ML-r2SCAN predicts that the neutral V_{O} defect in CuZn₂O₃ (C2/c, #15) has a ΔM_tot per vacancy of 0.007 μ_B.

ML-r2SCAN predicts that the neutral V_{O} defect in pyrochlore Ru₂Cd₂O₇ has a ΔM_tot per vacancy of 0.023 μ_B.

ML-HSE06 gives the neutral V_{O} defect in AlSmSi₂O₇ (P2₁/c, #14) (remark: 4f moments left out) a ΔM_tot per vacancy of 0.001 μ_B.

ML-r²SCAN+U predicts that the neutral v_{O} defect in Au₂VO₇Fe (Cm, #8) has a ΔM_tot per vacancy of 0.007 μ_B.